Surrogate-model predictions for real and hypothetical materials

* IrRh (P4/mmm), (001) surface: ML-r2SCAN meta-GGA WF 5.0 eV
* Fe2GaGe (I4/mmm, no. 139): ML-r2SCAN meta-GGA shear modulus 57 GPa
* ZrTe (10-11) (P-6m2) covered by KBr (110) (Fm-3m): ML-r²SCAN+rVV10 (remark: this method failed a lab check) work per unit area to separate the interface into two free surfaces 0.7 J m⁻²
* aluminum hafnium oxynitride glass (Hf/(Al+Hf) = 0.44, N/(N+O) = 0.2): ML-r²SCAN with HSE06's shift (remark: a learned potential made the glass; this method failed a lab check) estimated optical band gap (Tauc) 4.4 eV
* Nb, dilute Si impurity: ML-r2SCAN meta-GGA enthalpy of solution from the pure element -1.1 eV
* amorphous SiO2/HfO2 with a mixed-oxide dipole layer (50% Th, 50% Li): ML-r2SCAN meta-GGA (remark: a learned potential made the glass; this method failed a lab check; the HfO2 is largely crystalline) threshold voltage shift -0.72 V
* Rh4Si5 (P21/m): ML-r2SCAN meta-GGA B0 194 GPa
* Ba3RhZn2 (Cmcm, no. 63): ML-r2SCAN meta-GGA B0 20 GPa